Estimated by a model fitted to DFT

zinc-blende ZnS (F-43m), Na on Zn's site next to Sn on Zn's site
functional: ML-predicted HSE06
binding energy (Fermi energy at the conduction band edge, energy cost of separating the pair): 0.09 eV